Surrogate-model predictions

At the estimated HSE06 level, the (Cr$_\text{i}$–Mn$_\text{i}$) defect complex in diamond cubic Si shows a pairing energy (E$_F$ = E$_v$ + E$_g$/2, positive = bound) of 0.55 eV.